| Formula | Symmetry | Method | Bulk modulus [GPa] |
|---|---|---|---|
| Au2Ba2P4O11 | No. 140 | ML-r2SCAN+U | 46.1 |
| GeVSiO4 | No. 74 | ML-r2SCAN+U | 174 |
| AlCa6O8 | No. 225 | ML-r2SCAN | 111 |
| BiY3O6 | No. 12 | ML-r2SCAN | 137 |